Learned estimates of DFT results for real and hypothetical materials (not first-principles results):

We ran ML-r²SCAN+rVV10 with HSE06 band edges on a vacant Te site (Va_{Te}) in tetragonal ordered CdTe0.5S0.5 in P-4m2 (at the defect's most favorable μ limit) (remark: further charges may be stable) and found that its formation energy (E_F = E_g/2) is 1.1 eV.